{"formula": "(0001) Y₂MnTi₃S₈ surface", "sg": "R3̄m, #166", "xc": "ML-r2SCAN meta-GGA", "vacuum work function [eV]": 3.96}